Estimated by a model fitted to DFT

Within estimated HSE06, an empty C lattice site with Sc on the C sublattice as its nearest neighbour in 4H-SiC (remark: shallow levels aren't counted) is found to have a 0/-1 charge-state transition energy above the VBM of 2.04 eV.
The 1NN complex of C occupying one La site with one N atom in place of a host O atom in hexagonal La2O3 was studied in ML-HSE06 (remark: shallow levels aren't counted), where its +5/+4 level relative to the VBM equals 1.55 eV.